Machine-learning estimates, not calculations

Compound	Space group	System	Theory	Remark	Result
monoclinic HfO2	-	first-neighbour pair formed by an interstitial Ni atom and a single Hf vacancy	ML-HSE06	shallow levels aren't counted	energy of the -1/-2 transition above the valence band top 1.97 eV
4H-SiC	P63mc	first-neighbour pair formed by one Sn atom in place of a host C atom and the Be-on-Si substitution	surrogate HSE06	-	binding energy associated with Be_Si(0) + Sn_C(+2) + h⁺ → Be_Si–Sn_C(+3) 3.54 eV
α-Al2O3	R-3c	In replacing an Al atom next to Ti in place of one Al atom	ML-predicted HSE06	shallow levels aren't counted	E(0/-1) − E_VBM 6.11 eV